# Machine-learning estimates for materials that may not exist (not simulated directly)

ML-r²SCAN predicts that PdYb3F9 (Cc) has a volume of 13.3 Å³/atom.